Estimates for ideal, clean interfaces

Calculations on Ti6Ge5(011)/BaMoO3(110) with estimated r2SCAN+rVV10 yield an interfacial work of separation of 2.62 J/m2.

Calculations on P42/mnm CoGa3(111) on P63/mmc Al5C3N(0001) with estimated r2SCAN+rVV10 (remark: this method failed a lab check: work of separation) yield an interfacial work of separation of 1.18 J/m2.

With estimated r2SCAN+rVV10, we obtain for Ag(100)/Nb3Au(110) an interfacial work of separation of 2.93 J/m2.

With estimated r2SCAN+rVV10, we obtain for Pm-3m ScRh3(100) on Fm-3m NbC(100) an interfacial work of separation of 3.61 J/m2.

Calculations on Cmcm ScGe(001) on Fm-3m CoSi2(110) with estimated r2SCAN+rVV10 yield an interfacial work of separation of 2.48 J/m2.

Calculations on UO3(100)/Ba2ZnO3(001) with estimated r2SCAN+rVV10 yield an interfacial work of separation of 1.66 J/m2.

Calculations on P-4m2 InGaP2(112) [zincblende (110)] on Pnma LaScO3(100) with estimated r2SCAN+rVV10 yield an interfacial work of separation of 1.37 J/m2.

Calculations on I-4 Zr3Te(110) on P63/mmc WSe2(0001) with estimated r2SCAN+rVV10 (remark: this method failed a lab check: work of separation) yield an interfacial work of separation of 1.55 J/m2.

With estimated r2SCAN+rVV10, we obtain for TaIrTe4(001)/CuMnAs(100) an interfacial work of separation of 0.9 J/m2.

With estimated r2SCAN+rVV10, we obtain for LuIr2(100)/CaZnF4(001) (remark: this method failed a lab check: work of separation) an interfacial work of separation of 1.58 J/m2.

Calculations on Co2Al9(101)/Cu2GeTe3(101) with estimated r2SCAN+rVV10 yield an interfacial work of separation of 1.83 J/m2.

Calculations on Fd-3m LuRh2(110) on R-3c TeO3(01-12) with estimated r2SCAN+rVV10 (remark: this method failed a lab check: work of separation) yield an interfacial work of separation of 4.93 J/m2.